Estimated by a model fitted to DFT

* Ga₂O₃ in C2/m, diffusion of interstitial cobalt, β-phase, 2+ charge state: ML-r2SCAN migration barrier 0.3 eV
* GaP in F4̄3m, diffusion of interstitial molybdenum, zinc-blende, neutral charge state: ML-predicted r2SCAN migration barrier 1.33 eV
* beta-Si₃N₄ in P6₃/m, phosphorus–sulfur defect pair (P_{N}–S_{N}): surrogate HSE06 (remark: shallow levels aren't counted) ε(1-/3-) − E_v 5.51 eV
* InGaZnO₄ in P2/m, niobium–tantalum defect pair (Nb_{Zn}–Ta_{Zn}), an ordered alloy: ML-HSE06 pairing energy (neutral defects, positive means attraction) -0.08 eV
* monoclinic HfO₂ in P2₁/c, aluminum–vacancy defect pair (Al_{Hf}–V_{Hf}): surrogate HSE06 pairing energy (neutral defects, positive means attraction) 1.17 eV
* BN in F4̄3m, diffusion of interstitial germanium, zinc-blende, neutral charge state: surrogate r2SCAN migration barrier 1.92 eV
* CuAu-I ordered InGaAs2 in P-4m2, Si on In's site next to interstitial vanadium (V, which isn't a vacancy), an ordered alloy: estimated HSE06 (remark: shallow levels aren't counted) ε(2+/1+) − E_v 0.53 eV
* CaF₂ in Fm3̄m, sodium–silicon defect pair (Na_{Ca}–Si_{Ca}): ML-predicted HSE06 (remark: shallow levels aren't counted) ε(1+/1-) − E_v 6.88 eV